| formula | space group | functional | birefringence magnitude |
|---|---|---|---|
| Zn₂CrSbO₆ | P2₁/m | ML-HSE06 hybrid DFT | 0.04 |
| Rb₃As₄OBr₂Cl₄F₇ | P1 | ML-HSE06, of the electrons alone, at long wavelengths | 0.21 |
| Sc₅Al₅As₆S₆ | P1 | ML-r2SCAN and r2SCAN+rVV10 | 0.16 |
| K₁₀ZnH₆C₄N₂Cl₁₀ | P1̄ | ML-HSE06 hybrid DFT | 0.03 |
| Rb₂WS₄ | Pnma | ML-r2SCAN and r2SCAN+rVV10 | 0.04 |
| BaBi₃Fe₃TiO₁₂ | R3 | ML-HSE06 hybrid DFT | 0.11 |
| K₂SrCdBi₂ | Pmc2₁ | ML-HSE06 hybrid DFT | 0.34 |
| VSeCl | I4̄m2 | ML-r2SCAN and r2SCAN+rVV10 | 0.47 |
| Na₂TcH₉ | P6̄2m | ML-r2SCAN meta-GGA | 0.01 |
| ZnBAlO₄ | Imma | ML-r2SCAN meta-GGA | 0.03 |
| Ni₂VO₃ | P3̄m1 | ML-HSE06, on the structure from r2SCAN, of the electrons alone, at long wavelengths | 0.08 |
| SrCu(SO₄)₂ | P1̄ | ML-HSE06 hybrid DFT | 0.08 |